Estimates for ideal, clean interfaces

cubic zinc selenide (110) deposited on cubic strontium titanate (100) was studied in ML-estimated r2SCAN+rVV10, where its ideal work of separation (W_sep) equals 0.6 J/m^2.